Estimated by a model fitted to DFT

crystal, theory, remark, separation work [J m-2]
orthorhombic CaAg(001)/hexagonal Nb2AlC(0001), ML-r2SCAN+rVV10, -, 2.47
hexagonal HfB2(10-11)/hexagonal Pr(0001), ML-r2SCAN+rVV10, -, 2.84
1T-PtTe2(0001)/rhombohedral RbSmO2(0001), ML-r2SCAN+rVV10, this method failed a lab check: work of separation, 0.33
cubic GaAs(100)/tetragonal Ba2CaWO6(001), ML-r2SCAN+rVV10, -, 1.46